Estimated by a model fitted to DFT

Q: What does ML-r2SCAN+rVV10 give for Sn(101) grown on ThIr$_5$(10$\bar{1}$0)?
A: The W$_{sep}$ is 3.1 J/m2.

Q: What does ML-r2SCAN+rVV10 give for CaAgP(10$\bar{1}$0) grown on MgCl$_2$(0001)?
A: The W$_{sep}$ is 0.3 J/m2.

Task: estimate the ML-r2SCAN+rVV10 result for Er(0001) grown on NiB(111).
Answer: W$_{sep}$ 3.8 J/m2

Q: What does ML-r2SCAN+rVV10 give for Ta$_2$Ni(110) grown on Rh(100)?
A: The W$_{sep}$ is 6.2 J/m2.

Q: What does ML-r2SCAN+rVV10 give for BaF$_2$(110) grown on P(010)?
A: The W$_{sep}$ is 0.3 J/m2.

Q: What does ML-r2SCAN+rVV10 give for Fe(100) grown on CuAl(10$\bar{1}$)?
A: The W$_{sep}$ is 3.9 J/m2.

Task: estimate the ML-r2SCAN+rVV10 result for Al(111) on LaPO4(001) (monazite structure) (remark: this method failed a lab check: a work of adhesion's change between two substrates).
Answer: W$_{sep}$ 0.7 J/m2

Task: estimate the ML-r2SCAN+rVV10 result for ScB$_2$(10$\bar{1}$1) grown on BaBiO$_3$(010) (remark: this method failed a lab check: work of separation).
Answer: W$_{sep}$ 3.6 J/m2

Q: What does ML-r2SCAN+rVV10 give for the rutile-structured GeO$_2$(101)/CuAu(101) interface (remark: this method failed a lab check: a work of adhesion's change between two substrates)?
A: The W$_{sep}$ is 1 J/m2.

Q: What does ML-r2SCAN+rVV10 give for MoB(001) grown on LaSb(100)?
A: The W$_{sep}$ is 1.9 J/m2.

Q: What does ML-r2SCAN+rVV10 give for I4/mcm CoSn2(110) on P63/mmc WB2(0001)?
A: The W$_{sep}$ is 3.4 J/m2.

Task: estimate the ML-r2SCAN+rVV10 result for W$_2$B(101) grown on Ti$_2$GaN(10$\bar{1}$1).
Answer: W$_{sep}$ 3.8 J/m2

Task: estimate the ML-r2SCAN+rVV10 result for YB$_2$(11$\bar{2}$0) grown on PtSn(10$\bar{1}$1).
Answer: W$_{sep}$ 3 J/m2

Task: estimate the ML-r2SCAN+rVV10 result for P63/mmc AuSn(0001) on Fm-3m LaSe(100).
Answer: W$_{sep}$ 1.6 J/m2

Q: What does ML-r2SCAN+rVV10 give for rock-salt NbN(100) grown on RuAl(111)?
A: The W$_{sep}$ is 3.7 J/m2.

Task: estimate the ML-r2SCAN+rVV10 result for Fm-3m Pt(110) on Pnma ZrGe(001).
Answer: W$_{sep}$ 4.2 J/m2